Surrogate-model predictions for possibly hypothetical materials.

With ML-HSE06, we obtain for GeSb₈S in P-31m a predicted band gap of 0.00 eV.
With ML-HSE06, we obtain for Zr₅Se₈ in P-3m1 a predicted band gap of 0.00 eV.
Calculations on K₆TiSnO₇ in P2₁/c with ML-DD-RSH-CAM with spin-orbit coupling yield a predicted band gap of 6.65 eV.
Calculations on YGaAg₄O₈ in I-42m with ML-HSE06 yield a predicted band gap of 0.05 eV.